Estimated by a model fitted to DFT

{"formula": "N-terminated Ti3AlN(001) covered by Pt(111)", "xc": "ML-predicted r²SCAN+rVV10", "remark": "this method has passed no lab check, and failed one on pairs that react", "work of separation [J/m2]": 4.5}
{"formula": "Fm-3m KI(100) on P42/mcm AgTaF6(001)", "xc": "ML-predicted r²SCAN+rVV10", "work of separation [J/m2]": 0.5}
{"formula": "WO3(010) covered by Ba(110)", "xc": "ML-predicted r²SCAN+rVV10", "remark": "this method failed a lab check: a work of adhesion's change between two substrates", "work of separation [J/m2]": 2.7}
{"formula": "Fm-3m YSb(100)/Pnnm PtO2(110) interface", "xc": "ML-predicted r²SCAN+rVV10", "remark": "this method failed a lab check: work of separation", "work of separation [J/m2]": 2.5}